compound; functional; remark; result
MgS/SiSn (12.5% Sn) heterojunction (substrate: Si0.59Ge0.41(001)); ML-HSE06+SOC; this method failed a lab check; barrier height for electrons going from MgS to Si0.875Sn0.125 -0.63 eV
ZnCdSe (25% Zn)/In0.25Al0.375Ga0.375As heterojunction (substrate: InP(001)); ML-HSE06+SOC; this method failed a lab check; barrier height for electrons going from Zn0.25Cd0.75Se to In0.25Al0.375Ga0.375As 0.42 eV
GaAs/InGaAs (31.25% In) heterojunction (substrate: In0.3125Ga0.6875As(110)); ML-HSE06+SOC; this method failed a lab check; barrier height for electrons going from GaAs to In0.3125Ga0.6875As -0.09 eV
In0.1875Al0.6875Ga0.125As/Zn0.6875Cd0.3125S0.375Se0.625 heterojunction (substrate: InP(001)); ML-HSE06+SOC; this method failed a lab check; barrier height for electrons going from In0.1875Al0.6875Ga0.125As to Zn0.6875Cd0.3125S0.375Se0.625 -0.48 eV